Surrogate-model predictions

ZnAl₂O₄(111) (Fd3̄m) covered by K₂Te(111) (Fm3̄m) by ML-estimated r²SCAN+rVV10 → W_sep 1.71 J/m^2